According to ML-r²SCAN, magnesium indium aluminum sulfide (MgInAlS4) in No. 82 has a shear modulus G of 19.8 GPa. According to ML-r²SCAN+rVV10, amorphous C53Si47 oxynitride with 49% N (remark: a learned potential made the glass) has an E_form of -1.58 eV atom⁻¹. According to ML-r²SCAN+U, Ge2 Mn3 O12 P2 Si1 V1 in No. 62 has a K_0 of 93 GPa. According to ML-r²SCAN with HSE06 band edges, Li_{Be} in As4 Be2 Si1 Sn1 in No. 82 (at the defect's most favorable μ limit) (remark: further charges may be stable) has a formation energy ΔE_f with the Fermi level at the center of the bandgap of 0.45 eV. According to ML-r²SCAN+rVV10, amorphous Si81Al19 oxide (remark: a learned potential made the glass) has a volumetric mass density of 2.29 g/cc. At the ML-HSE level, amorphous SiYOxNy (Si:Y = 62:38, O:N = 71:29) (remark: a learned potential made the glass) shows an estimated gap with tail states of 4.55 eV. According to ML-r²SCAN+D3, amorphous Ge0.34Te0.07Se0.59 (remark: a learned potential made the glass) has an estimated band gap excluding tail states of 1.50 eV. At the ML-r²SCAN level, largely disordered Tc3Pb/a-ZrO2, interfacial oxygen 2 nm⁻² (remark: a learned potential made the glass; this method failed a lab check) shows an effective metal work function of 4.48 eV. At the ML-r²SCAN with HSE06's shift level, amorphous Zn0.53La0.4B0.07O1.235 (remark: a learned potential made the glass; this method failed a lab check) shows an estimated optical band gap E_g from the Tauc plot of 3.79 eV. At the ML-r²SCAN level, a (0001)-oriented surface of Mg-V-Pd-Rh compound Mg2VPd3Rh2 in No. 156 shows a specific surface energy of 1.35 J/m^2. According to ML-r²SCAN+rVV10, calcium lanthanum sulfide (Ca6La2S3) in No. 12 has a K_0 of 31.0 GPa. At the ML model of a dielectric-dependent hybrid + spin-orbit coupling level, the junction between β-Al0.25In0.25Ga1.5O3 and β-Al0.75In0.5Ga0.75O3, coherently strained to (−201)-oriented β-Al1.5Ga0.5O3 (remark: this method failed a lab check) shows a band offset VBM(β-Al0.25In0.25Ga1.5O3) − VBM(β-Al0.75In0.5Ga0.75O3) of -0.19 eV. According to ML-r²SCAN, amorphous Co0.73Al0.11B0.16 (remark: a learned potential made the glass; the modulus is about 15% above a fully relaxed glass's) has a modulus of elasticity in tension of 169 GPa. According to ML-r²SCAN+U, a (010)-oriented surface of scandium iron oxide (ScFeO3) in No. 33 has an ionization energy of 6.38 eV. According to ML-r²SCAN, amorphous GeBOxNy (Ge:B = 83:17, O:N = 69:31) (remark: a learned potential made the glass) has an ε_s of 7.5. According to ML-r²SCAN with HSE06 band edges, Al on Mg's site in MgSc2S4 in Fd-3m (remark: further charges may be stable) has a (0/+1) donor level above the valence band of 2.61 eV. At the ML-r²SCAN+rVV10 with HSE06 band edges level, orthorhombic Ag3AsS4(110) grown on orthorhombic MgB7(011) shows a band offset VBM(Ag3AsS4) − VBM(MgB7) of -0.12 eV. At the ML-r²SCAN level, K2MgTc6Ni6As8 in C2/m shows an estimated energy gap of 0.00 eV. At the ML-r²SCAN level, crystalline InN/a-HfO2, interfacial oxygen 7 nm⁻² (remark: a learned potential made the glass) shows an unrelaxed work of adhesion of 2.90 J/m^2. At the ML-r²SCAN level, lanthanum vanadium silicide (LaVSi3) in No. 194 shows a shear modulus G of 84 GPa. At the ML-r²SCAN+rVV10 level, amorphous Ge0.35In0.34Ga0.2Zn0.11O1.62 (remark: a learned potential made the glass) shows a volumetric mass density of 5.55 g/cc. According to ML-r²SCAN with HSE06 band edges, N on O's site in Sc2WO6 in P42/mnm (remark: further charges may be stable) has a (0/+1) donor level above the valence band of 0.86 eV. At the ML-r²SCAN+rVV10 level, amorphous In0.36Zn0.24Ga0.21Sn0.19O1.475 (remark: a learned potential made the glass) shows a modulus of elasticity in tension of 110 GPa. At the ML-r²SCAN with HSE06's shift level, amorphous In0.17Ge0.06Te0.77 (remark: a learned potential made the glass; this method failed a lab check) shows an estimated optical band gap E_g from the Tauc plot of 0.67 eV.